crystal; symmetry; theory; remark; result
Sm3VO7; C2/m; ML-DD-r2SCANH; 4f levels left out; excess of the least direct gap over the band gap by DD-r2SCANH 0.06 eV
monoclinic VTaO₄; Cm, monoclinic; ML-r2SCAN+U; -; largest spin moment within a sphere 1.5 μB